Surrogate-model predictions

crystal  functional  work of separation per unit area [J m⁻²]
YIr₂(111) (Fd-3m) with a niobium diboride (10-11) (P6/mmm) overlayer  ML-r²SCAN+rVV10  3.33